Surrogate-model predictions

Q: What does ML-predicted HSE06 give for Cu substituting for C in the first coordination shell of Zn substituting for Si in 4H-SiC?
A: The association energy for Cu_C(0) + Zn_Si(-1) → Cu_C–Zn_Si(-1) is 1.91 eV.

Q: What does ML-HSE06 give for substitutional Te on the O site immediately neighbouring an empty O lattice site in ferroelectric orthorhombic HfO2 (remark: shallow levels aren't counted)?
A: The depth of the +8/+6 level below the CBM is 5.68 eV.

Q: What does ML-estimated HSE06 give for the Fe_Al-V_Al pair in θ-Al2O3 [C2/m] (remark: shallow levels aren't counted)?
A: The transition level for -3/-4 relative to the VBM is 5.41 eV.